Values estimated by a neural network for possibly hypothetical materials

Formula	Symmetry	System	Theory	Work function [eV]
Cr$_7$NaTe$_6$	P3, trigonal	(10$\bar{1}$0) facet	ML-r2SCAN meta-GGA	4.17
Pa3Te	P42/n	(121) surface	ML-r2SCAN meta-GGA	3.34
CaMg5Tl2	Immm	(110) surface	ML-r2SCAN meta-GGA	3.29
NbMn$_2$B$_2$	Cmmm, orthorhombic	(021) facet	ML-r2SCAN meta-GGA	4.34
Ta3NiC	Cmcm	(331) surface	ML-r2SCAN meta-GGA	4.21
La5Ac4Te	I4/m	(110) surface	ML-r2SCAN+rVV10	2.80
Ni$_5$B$_3$	I4/mcm, tetragonal	(110) facet	ML-r2SCAN meta-GGA	5.02
Pt$_3$Y	Pm$\bar{3}$m, cubic	(211) facet	ML-r2SCAN meta-GGA	4.18
Ta$_2$LiN$_3$	C2/m, monoclinic	(31$\bar{1}$) facet	ML-r2SCAN meta-GGA	2.68
CuRuZr$_3$	Cmcm, orthorhombic	(130) facet	ML-r2SCAN meta-GGA	3.85
ZrSc$_3$C$_2$S$_2$	P3m1, trigonal	(10$\bar{1}$4) facet	ML-r2SCAN+rVV10	3.36
GaAuZn	Pnma, orthorhombic	(001) facet	ML-r2SCAN meta-GGA	4.31
Nd3Ga4Si3P2C3	Fmm2	(111) surface	ML-r2SCAN meta-GGA	3.75
ordered ScIn$_{0.25}$Al$_{0.75}$	I4/mcm, tetragonal	(101) facet	ML-r2SCAN meta-GGA	3.78
MnNi$_3$	Fm$\bar{3}$m, cubic	(100) facet	ML-r2SCAN meta-GGA	4.38
Cu$_2$Th	P$\bar{1}$, triclinic	(010) facet	ML-r2SCAN+rVV10	3.48
ordered Ba$_{0.5}$Sr$_{0.5}$PdAs	P$\bar{3}$m1, trigonal	(01$\bar{1}$2) facet	ML-r2SCAN+rVV10	3.60
gold	-	(210) facet	ML-r2SCAN meta-GGA	5.07
Ru$_2$Cu$_7$S$_2$	Imm2, orthorhombic	(010) facet	ML-r2SCAN meta-GGA	4.82
Fe4Pd5	P63/mcm	(11-22) surface	ML-r2SCAN+rVV10	4.57
Au$_5$Ag$_5$Rb$_2$	Pmmm, orthorhombic	(120) facet	ML-r2SCAN meta-GGA	3.41
Ni2Pd6Te	Cmmm	(021) surface	ML-r2SCAN meta-GGA	4.66
Sn$_3$RuCa$_2$	P6$_3$/mmc, hexagonal	(21$\bar{3}$0) facet	ML-r2SCAN+rVV10	3.64
Ga$_2$Cu$_4$S	C2/m, monoclinic	(20$\bar{3}$) facet	ML-r2SCAN meta-GGA	4.58